Machine-learning estimates for known or invented materials (not simulated directly):

We ran ML-r2SCAN+rVV10 on bilayer TiTeS (remark: this method failed a lab check) and found that its work of separation is 0.319 J m⁻².

When bilayer TiTeSe4 is calculated with ML-r2SCAN+rVV10 (remark: this method failed a lab check), the work of separation is 0.293 J m⁻².